Surrogate-model predictions

formula, symmetry, system, theory, remark, result
α-Al2O3, R-3c, C on O's site next to interstitial O, surrogate hybrid DFT (HSE06), shallow levels aren't counted, transition level above valence band (-2/-4) 5.59 eV
monoclinic hafnium oxide, -, nearest-neighbor Y_Hf–V_Hf pair, ML-hybrid DFT (HSE06), shallow levels aren't counted, transition level above valence band (-1/-3) 2.16 eV